Estimates, from a fitted model

Each compound, then its ML-estimated hardness [gigapascals]
CeEuCuSe3 | 2.0
LaMnAgS3 | 1.9
Er2SnGe2 | 2.8
Er3.92Sr0.08Ru2In0.98Ge4 (C2/m, #12) | 5.6
Cd7O3F8 | 2.7
BaCo6 | 2.9
Ta0.98Re0.02 | 1.6
Dy3YbS6 (Cmc21) | 3.5
Pt0.83Rh0.17 | 0.8
Tm0.98Sc0.02 | 0.53
MoBr6 | 0.79
Pd2CS | 2.9
CrRhRu | 3.3
SnI3 | 0.57
Cs6Mg7Cl20 | 0.9
Al2O | 7.5
OB3 | 27
Tm12S | 1.1
ZrSnMo | 5.2
AuMo | 3.2
Si0.05Ge0.95O2 | 9
BaGa2SiRu3S12 | 5.0
ScHgCuS3 | 2.0
ScPd2 | 5.0
Ru0.623Rh0.267Os0.08Ir0.03As2 | 9
FeSn0.2125Sr0.6375Sb0.12Bi0.035 | 4.2
Pt0.9Rh0.1 | 0.9
SbTaS2 | 3.5
CsWCl7 | 1.1
Ta0.1V0.9C | 32
Sc0.92Lu0.08Al3 | 1.4
Fe2Ge4O | 6.3